Estimates, from a fitted model

Columns: ML-estimated highest Raman-active frequency [cm-1]; ML-estimated thermal conductivity [W/(m K)]
EuCr3B4O12 1289 8.4
TeIO 604 1.44
BaIr0.1Pt0.9O3 (Cmcm) 670 2.70
Cr2AgK3O8 935 1.14
Li6PrB3O9 1383 2.26
AgNdTe2S8 402 0.82
YbAu0.15Al2.85 334 25.5
Dy2Nd2O 271 9.5